Output of a DFT surrogate (not first-principles results).

Q: What does an ML model of a learned potential give for amorphous As39Ge24Si8Te24Se5?
A: The ρ_mass is 4.80 g/cm^3.

Q: What does ML-r²SCAN+rVV10 give for CsH3Na2Bi2 (P3m1)?
A: The electron effective mass is 0.209 m_e.

Q: What does ML-r²SCAN+rVV10 with HSE06 band edges give for N_{S} in Ba2P2S6 (P21/c, monoclinic) (remark: further charges may be stable)?
A: The transition level ε(1-/0) measured from the VBM is 1.33 eV.

Q: What does ML-r2SCAN give for V_{O}^0 in copper tungsten oxide Cu2WO4 (Pnnm, orthorhombic) (under oxygen-rich conditions)?
A: The formation energy is 4.19 eV.

Q: What does ML-r2SCAN give for ordered Mg0.25Zn0.75P3(0001) surface (R-3m, rhombohedral)?
A: The F adsorption energy (r2SCAN) is -0.83 eV.

Task: estimate the ML-r²SCAN with HSE06 band edges result for ScZn in contact with SiGe(001) (remark: this method failed a lab check).
Answer: n-SBH 0.29 eV

Task: estimate the ML-r2SCAN result for the a-SiO2/a-HfO2 interface with Ba–Ge oxide interlayer (cation ratio 75:25) (remark: a learned potential made the glass; this method failed a lab check; the HfO2 is largely crystalline).
Answer: shift in threshold voltage -1.127 V

Task: estimate the ML-PBEsol result for the (20-21) surface of SrScSn intermetallic (P63/mmc, hexagonal).
Answer: work function φ 3.07 eV

Q: What does ML-r²SCAN+rVV10 with HSE06 band edges give for S_{O} in SbPO4 (P21/m, monoclinic) (remark: further charges may be stable)?
A: The transition level ε(0/1+) measured from the VBM is 0.96 eV.

Task: estimate the ML-HSE06 result for Zn on Al's site in Al4SiO8 (C2/m) (remark: further charges may be stable).
Answer: transition level ε(0/1+) measured from the VBM 0.09 eV

Q: What does ML-r2SCAN give for the In–V antisite pair in indium vanadium oxide InVO4 (I41/a, tetragonal) (charge: 0)?
A: The total energy change on exchanging the positions of two nearby atoms is 3.15 eV.

Task: estimate the ML-r²SCAN+D3 result for a-Sb27Ge13S60 (remark: a learned potential made the glass).
Answer: formation energy per atom -0.23 eV per atom